# Predictions of a model fitted to DFT for possibly hypothetical materials

crystal  space group  functional  ionic permittivity
SnSrCu2S2F2  P4mm  ML-r2SCAN meta-GGA  22
ZnCd2Ga4Pt3O15  R-3  ML-r2SCAN meta-GGA  7